formula & space group & case & theory & remark & result \\
\hline
tetragonal Ca$_2$ZnN$_2$(001)/orthorhombic SnS(100) stack & - & - & ML-r2SCAN+rVV10 with HSE06 band edges & - & E$_v$(Ca$_2$ZnN$_2$) - E$_v$(SnS) 0.22 eV \\
Hf2 N2 Sn1 & R-3m & - & ML-DFT-r2SCAN & - & α$_V$/3 at 300 K 8.3 10⁻⁶/K \\
amorphous Ta53Y28Zr19 oxide & - & - & ML-r2SCAN+rVV10 & a learned potential made the glass & Young's modulus E 108 GPa \\
Ag2 F3 O2 & P-1 & - & ML-DFT-r2SCAN & - & predicted band gap E$_g$ 0.20 eV \\
C$_{14}$H$_{15}$IO$_4$S & P-1 & - & ML-r2SCAN+rVV10 & - & formation energy per atom -0.20 eV per atom \\
InP(110) contacted by YPt$_2$ & - & - & ML-r2SCAN with HSE06 band edges & this method failed a lab check & electron Schottky barrier 0.22 eV \\
Ba1 Mg1 Sr1 Te3 & Pnma & - & ML-r2SCAN+rVV10 & - & isotopically pure average lattice thermal conductivity at 300 K (r2SCAN, BTE) 1.06 W/m·K \\
Ba0.5Ca0.5Zr0.75Sn0.25O3/K0.5Ag0.5NbO3 on SrSnO3(001) & - & - & an ML model of a dielectric-dependent hybrid+SOC & this method failed a lab check & E$_v$(Ba$_{0.5}$Ca$_{0.5}$Zr$_{0.75}$Sn$_{0.25}$O$_3$) - E$_v$(K$_{0.5}$Ag$_{0.5}$NbO$_3$) -0.89 eV \\
Rb2 Ti1(107) slab & I4/mmm & - & ML-r2SCAN+rVV10 & - & electron work function 2.17 eV \\
glassy Ti$_{0.63}$Bi$_{0.37}$O$_x$ & - & - & ML-r2SCAN+rVV10 & a learned potential made the glass & Young's modulus E 87 GPa \\
Cu2 Ni1 Ta3(0001) slab & P-3m1 & - & ML-r2SCAN+rVV10 & - & electron work function 4.32 eV \\
As2 Be1 P2 Si2 Zn1 & P6$_3$ & - & ML-DFT-r2SCAN & - & r2SCAN high-frequency relative permittivity 10.0 \\
Cu1 K1 S2 Se6 & R-3 & - & ML-r2SCAN+rVV10 & - & modulus of rigidity (G) 8.8 GPa \\
tetragonal Hf$_5$Te$_4$(110) on a tetragonal Sr$_4$P$_2$O(001) substrate, coincidence cell 3 & - & - & ML-r2SCAN+rVV10 with HSE06 band edges & this method failed a lab check & electron Schottky barrier 0.47 eV \\
Na2Zn2SiS5 & P21 & Zn migration by the vacancy mechanism, charge: 2, path: the easiest & ML-HSE06 on a learned potential's paths & - & migration barrier E$_m$ 0.80 eV \\
Ni & Fm-3m & dilute V solute & ML-DFT-r2SCAN & - & heat of solution with respect to the pure elemental solute -0.87 eV \\
Be1 Mg1 P4 Sn2 & I-4 & carbon replacing phosphorus & ML-DFT-HSE06 & further charges may be stable & (0/−1) thermodynamic transition level above the valence band edge 0.13 eV \\
CaThBr6 & Pmma & - & ML-r2SCAN+rVV10 & - & electron effective mass 13.9 m_e \\
Ca1 Cu2 Ge1 S4 & I-42m & - & ML-DFT-r2SCAN & - & electron effective mass 0.44 m_e \\
Mn6 Si6 Zr1 & P6/mmm & - & ML-DFT-r2SCAN & - & B$_0$ 175 GPa \\
junction between AgNbO$_3$ and K$_{0.5}$Ag$_{0.5}$NbO$_3$, (001) orientation, at the in-plane lattice constant of CaTiO$_3$ & - & - & an ML model of a dielectric-dependent hybrid+SOC & this method failed a lab check & E$_v$(AgNbO$_3$) - E$_v$(K$_{0.5}$Ag$_{0.5}$NbO$_3$) 0.39 eV \\
Cs1 La1 O7 Ta2 & Pmc2$_1$ & - & ML-DFT-HSE06 & - & ε$_∞$ 3.89 \\
antifluorite Na$_2$O(110)/tetragonal BaTiO$_3$(110) stack & - & - & ML-r2SCAN+rVV10 with HSE06 band edges & - & E$_v$(Na$_2$O) - E$_v$(BaTiO$_3$) 0.45 eV \\
Ba6Si3Ni2O3F22 & Cmm2 & (241) surface & ML-r2SCAN+U+rVV10 & - & surface energy γ 0.62 J/m^2 \\